README: all listed values are machine-learned estimates of what the stated method would give and should not be cited as calculations or measurements. Some random noise has been added.

The table lists the estimated HSE06 neutral complex binding energy for H at a site normally held by S and Li at an interstitial site side by side in bulk 2H-WS2 as about 1.04 eV.
Density functional theory with estimated HSE06 puts the defect binding energy (pair and separate parts all uncharged, positive means bound) for B substituting for Ga as a nearest neighbour of substitutional Sc on the Ga site in GaSb at about 0.47 eV.
We consider an extra Au atom between lattice sites and an interstitial Ta atom on neighbouring sites in bulk 2H-MoS2, for which the estimated HSE06 neutral-pair binding energy (positive when the pair is more stable than its separate neutral parts) is 0.5 eV.
Property: defect-pair binding energy; system: an extra Al atom between lattice sites and the Mg-on-Cd substitution side by side in zinc-blende CdTe (remark: all defects neutral); estimated HSE06 value: 0.5 eV.
The estimated HSE06 functional places the neutral-pair binding energy (positive when the pair is more stable than its separate neutral parts) for a single Re atom replacing In immediately neighbouring the Be-on-In substitution in InGaAs2 at 0.00 eV.
For orthorhombic Si2N2O containing Zn at a site normally held by N and Li substituting for Si as nearest neighbours, the neutral-state binding energy at the estimated HSE06 level of theory is 7.02 eV.
Note that the estimated HSE06 neutral-pair binding energy for the 1NN complex of the Au interstitial with one Cu atom in place of a host Ga atom in GaN is 3.2 eV.
The estimated HSE06 result for the association energy (energy released on pairing, with all species neutral) of In0.5Ga0.5As, with In and Ga in alternate (001) planes (the real alloy is mostly random) with Bi substituting for As sitting right next to C substituting for Ga is about 0.8 eV.
Next is Y2O3 (Ia-3) with the W interstitial sitting right next to one Au atom in an interstitial position (remark: all defects neutral), where estimated HSE06 puts the pair binding energy at 3.29 eV.
Note that the estimated HSE06 pair dissociation energy (energy needed to split the neutral pair into isolated neutral defects) for one Si atom in place of a host O atom in the first coordination shell of Br at a site normally held by O in polar orthorhombic HfO2 is 2.14 eV.
Using estimated HSE06, we find that the neutral complex binding energy for Al2O3 (C2/m) with N occupying one O site sitting right next to the As_Al substitutional defect is 4.94 eV.
The table lists the estimated HSE06 neutral-pair binding energy for substitutional Cu on the N site with an extra Pd atom between lattice sites as its nearest neighbour in Si2N2O as 3.7 eV.
Going by estimated HSE06, the association energy (energy released on pairing, with all species neutral) for a pair of adjacent defects in monolayer MoSe2 comprising substitutional Ge on the Mo site and the P_Mo substitutional defect should be 1.2 eV.
When the 1NN complex of substitutional Ta on the Zn site with a vacant Zn site in ZnSe is treated with estimated HSE06, the binding energy (cost of moving the two defects far apart, all species neutral) is 3.2 eV.
The binding energy (energy released when two neutral defects form a neutral pair) that estimated HSE06 assigns to W on the La sublattice and an extra Co atom between lattice sites side by side in rhombohedral LaAlO3 is about 2.4 eV.
The entry for the first-neighbour pair formed by the As-on-O substitution and a vacant O site in Al2O3 (R-3c) records the estimated HSE06 neutral-pair binding energy (positive when the pair is more stable than its separate neutral parts) as about 4.33 eV.
